A fitted model's guesses for real and hypothetical materials (not calculations)

According to ML-r2SCAN, CuIrAl [I4mm] has an ω_p of 5.94 eV.
At the ML-r2SCAN level, Ni6As2Se [C2/m] shows an ω_p of 3.64 eV.
According to ML-HSE06, Co replacing In (Co_In) in indium monoantimonide (InSb) [F-43m] (remark: further charges may be stable) has a charge-state transition level (1+/0) referenced to the VBM of 0.01 eV.
According to ML-r²SCAN+rVV10, Nb3Ir4Sn2Sb3 (niobium iridium tin antimonide) [Fmm2] has an incompressibility of 171 GPa.
According to ML-r²SCAN+U, Ca2NaSbO6 [P21/c] has an incompressibility of 96 GPa.
According to ML-r2SCAN, amorphous La34Mo33Al24Nb9 oxide (remark: a learned potential made the glass) has a static dielectric constant ε_0 of 16.1.
According to ML-r²SCAN with HSE06 band edges, Ta2B on Si(111) (remark: this method failed a lab check) has a barrier height Φ_Bn of 0.46 eV.
According to ML-r2SCAN, a-As48Se52 (remark: a learned potential made the glass) has a static dielectric constant ε_0 of 11.5.